Estimated by a model fitted to DFT

Q: What does ML-estimated r2SCAN+rVV10 give for Fm-3m HgPo(110) on I4/mmm TiGa3(112)?
A: The work of separation is 1.42 J/m².

Task: estimate the ML-estimated r2SCAN+rVV10 result for P63/mmc Hf2S(10-12) on I4/mcm Ni2B(110).
Answer: work of separation 4.35 J/m²

Q: What does ML-estimated r2SCAN+rVV10 give for CuI(100) (F-43m)/AgGaS2(101) (I-42d)?
A: The work of separation is 0.48 J/m².

Task: estimate the ML-estimated r2SCAN+rVV10 result for TiAl3(101) (I4/mmm)/Mo5Ge3(110) (I4/mcm).
Answer: work of separation 3.86 J/m²

Q: What does ML-estimated r2SCAN+rVV10 give for V3Sb(110) (Pm-3n)/Sc2O3(110) (Ia-3) (remark: this method failed a lab check: work of separation)?
A: The work of separation is 2.51 J/m².

Q: What does ML-estimated r2SCAN+rVV10 give for Al(111) (Fm-3m)/BaMg2Sb2(0001) (P-3m1) (remark: this method failed a lab check: work of separation)?
A: The work of separation is 0.86 J/m².

Task: estimate the ML-estimated r2SCAN+rVV10 result for IrSi(010) (Pnma)/Pb(110) (Fm-3m).
Answer: work of separation 1.8 J/m²

Q: What does ML-estimated r2SCAN+rVV10 give for Pm-3m ScAl3(110) on Imma SiB3(110) (remark: this method failed a lab check: work of separation)?
A: The work of separation is 2.74 J/m².

Q: What does ML-estimated r2SCAN+rVV10 give for NdTe(100) (Fm-3m)/La10Si8O3(10-10) (P6/mmm)?
A: The work of separation is 1.24 J/m².

Q: What does ML-estimated r2SCAN+rVV10 give for P-4m2 InGaAs2(001) [zincblende (100)] on R-3m Tl2O(0001)?
A: The work of separation is 0.39 J/m².

Task: estimate the ML-estimated r2SCAN+rVV10 result for FeRh(111) (Pm-3m)/Al(100) (Fm-3m).
Answer: work of separation 3.78 J/m²

Task: estimate the ML-estimated r2SCAN+rVV10 result for P63/m Ti3Se4(10-10) on Cmcm CrB(010).
Answer: work of separation 2.39 J/m²

Q: What does ML-estimated r2SCAN+rVV10 give for KLaO2(0001) (R-3m)/AlGaN2(110) (Pmc2_1) [wurtzite (10-10)]?
A: The work of separation is 0.54 J/m².

Q: What does ML-estimated r2SCAN+rVV10 give for SrSi6N8(010) (Imm2)/C(100) (Fd-3m)?
A: The work of separation is 3.52 J/m².

Task: estimate the ML-estimated r2SCAN+rVV10 result for Bi2MgO6(100) (P4_2/mnm)/Ba2ZrS4(001) (I4/mmm).
Answer: work of separation 1.73 J/m²

Q: What does ML-estimated r2SCAN+rVV10 give for CuAu(001) (P4/mmm)/ThRh3(100) (Pm-3m)?
A: The work of separation is 4.89 J/m².

Q: What does ML-estimated r2SCAN+rVV10 give for Sc(0001)/sinoite-type Si2N2O(010) (remark: this method failed its lab check)?
A: The work of separation is 3.27 J/m².

Q: What does ML-estimated r2SCAN+rVV10 give for NiSb2(010) (Pnnm)/Pt(100) (Fm-3m)?
A: The work of separation is 2.93 J/m².

Task: estimate the ML-estimated r2SCAN+rVV10 result for Fe3Al(100) (Fm-3m)/GaN(100) (F-43m) (remark: this method failed a lab check: work of separation).
Answer: work of separation 4.51 J/m²

Task: estimate the ML-estimated r2SCAN+rVV10 result for Cu(110) (Fm-3m)/ZrCoBi(110) (F-43m) (remark: this method failed a lab check: work of separation).
Answer: work of separation 2.71 J/m²

Q: What does ML-estimated r2SCAN+rVV10 give for SrNb4O6(001) (P4/mmm)/PaAs(100) (Fm-3m)?
A: The work of separation is 2.15 J/m².

Q: What does ML-estimated r2SCAN+rVV10 give for ZrN(100) (Fm-3m)/PdGe(111) (Pnma)?
A: The work of separation is 2.04 J/m².

Q: What does ML-estimated r2SCAN+rVV10 give for Ta3B2(100) (P4/mbm)/ScAlN2(100) (Pmc2_1) [wurtzite (11-20)] (remark: this method failed a lab check: work of separation)?
A: The work of separation is 2.55 J/m².

Task: estimate the ML-estimated r2SCAN+rVV10 result for Fm-3m Co2MnGe(100) on Fm-3m ZrN(100).
Answer: work of separation 3.12 J/m²

Q: What does ML-estimated r2SCAN+rVV10 give for CoPt(100) (P4/mmm)/BaAg2(121) (Imma)?
A: The work of separation is 2.42 J/m².

Q: What does ML-estimated r2SCAN+rVV10 give for Pm-3m Po(100) on P63/mcm Zr5Al3C(10-10)?
A: The work of separation is 1.91 J/m².

Task: estimate the ML-estimated r2SCAN+rVV10 result for Au(110) (Fm-3m)/ZrPtGe(001) (Pnma).
Answer: work of separation 2.8 J/m²

Q: What does ML-estimated r2SCAN+rVV10 give for PdAs2(111) (Pa-3)/TaO2(100) (P4_2/mnm)?
A: The work of separation is 1.12 J/m².

Q: What does ML-estimated r2SCAN+rVV10 give for Cu(110) (Fm-3m)/Ti2C(110) (Fd-3m)?
A: The work of separation is 4.06 J/m².

Q: What does ML-estimated r2SCAN+rVV10 give for CrO2(110) (P4_2/mnm)/BeTe(110) (F-43m) (remark: this method failed a lab check: work of separation)?
A: The work of separation is 0.96 J/m².

Q: What does ML-estimated r2SCAN+rVV10 give for P4/mbm V3B2(201) on Fm-3m Ni(100)?
A: The work of separation is 5.09 J/m².

Task: estimate the ML-estimated r2SCAN+rVV10 result for Ir4Si5(001) (P2_1/m)/Ba2OTe(001) (P4/nmm) (remark: this method failed a lab check: work of separation).
Answer: work of separation 0.75 J/m²